crystal	functional	remark	result
PtV/HfO2 stack	ML-r²SCAN	a learned potential made the glass	unrelaxed work of separation 2.9 J/m²
Ir(001)/BaF2(110) interface	ML-r²SCAN+rVV10	this method failed a lab check	work of separation 0.6 J/m²